amorphous Al12B10Fe54Ta24 | ML-r2SCAN (remark: a learned potential made the glass) | energy of formation ΔEf 0.03 eV/atom
amorphous Hf0.42Sc0.32Zr0.26OxNy (N/(N+O) = 0.89) | ML-r2SCAN+rVV10 (remark: a learned potential made the glass) | energy of formation ΔEf -2.06 eV/atom
amorphous Al0.76Sr0.24O1.38 | ML-r2SCAN+rVV10 (remark: a learned potential made the glass) | energy of formation ΔEf -3.26 eV/atom
amorphous B41Fe44Y15 | ML-r2SCAN (remark: a learned potential made the glass) | energy of formation ΔEf -0.08 eV/atom
amorphous La2O3-Al2O3-ZrO2 (34.9 mol% Al2O3 and 16.5 mol% ZrO2, balance La2O3) | ML-r2SCAN+rVV10 (remark: a learned potential made the glass) | energy of formation ΔEf -3.56 eV/atom
amorphous Hf0.45Si0.33La0.22OxNy (N/(N+O) = 0.76) | ML-r2SCAN+rVV10 (remark: a learned potential made the glass) | energy of formation ΔEf -1.98 eV/atom
amorphous Ta2O5-ZrO2 (46 mol% Ta2O5, balance ZrO2) | ML-r2SCAN+rVV10 (remark: a learned potential made the glass) | energy of formation ΔEf -3.25 eV/atom
amorphous HfO2-SrO-TiO2 (43 mol% SrO and 9 mol% TiO2, balance HfO2) | ML-r2SCAN+rVV10 (remark: a learned potential made the glass) | energy of formation ΔEf -3.54 eV/atom